Estimates, from a fitted model

compound | ML-estimated shear modulus [GPa]
BaSr3F8, 31.8
RbBaF3, 17.4
Al3As4Ga2Sb3Sr3, 27.8
Fe2GeN, 70
Zr1.9SbO0.1, 51
CsTl2F3, 8.5
LaCdAgP2, 35.2
Ca2.99Mg0.01Fe1.97Al0.03Si3O12, 89
Mg3Ni2, 36.1
Ca3.75Lu0.25Bi3 (I-43d, #220), 20.5
LiMnF3 (Pm-3m, #221), 34.6
Ca0.6Sr0.4Co0.624Ni1.266As2, 37.3
Pb0.06Ba0.94TiO2.82H0.1, 65
Nb0.75Ta0.25F5, 12.3
Co4C60, 118
Ta0.494Hf0.5V0.006Ni0.048Fe0.912, 87